Estimates, from a fitted model

# ML-estimated band gap [electronvolts]; ML-estimated thermal conductivity κ [W/(m K)]
LuAgS2, 2.56 1.2
K1.7Rb0.3Se, 2.09 1.8
Rb0.3Cs0.7TbSe2, 2.88 1.5
Tl2MoBr6, 1.61 0.63
Bi2W3O12, 3.02 1.8
Sr7Mg6ZrGa6N16, 2.70 2.3
BaCdSiS4, 3.74 1.0
KFe(IO3)4, 2.46 1.5
Li2MgGe, 0.88 3.4
NbN0.96P0.04O, 2.06 7.3
Pb0.9Mg0.1S, 0.99 0.9
Cs2Zn0.06Hg5.94Te7, 0.83 0.33
Cd0.91Cu0.09S, 2.10 3.6
KGa(SnSe3)2, 2.01 0.72
SmDy0.15Sc0.85O3, 5.43 2.1
Rb2TlSb2P5S15, 2.60 0.71